Estimated by a model fitted to DFT

Compound	Method	Work of separation [J/m²]
Ge₂ON₂(010)/K₂Pt(111) junction	ML-estimated r2SCAN+rVV10	1.39